Output of a DFT surrogate for known or invented materials (not first-principles results):

We ran ML-r²SCAN+rVV10 on monolayer BiOCl on Pb(110) and found that its ideal work of separation (unrelaxed) is 0.28 J/m^2.
When 1L-WSSe (S side down)/ZrSiTe is calculated with ML-r²SCAN+rVV10, the ideal work of separation (unrelaxed) is 0.28 J/m^2.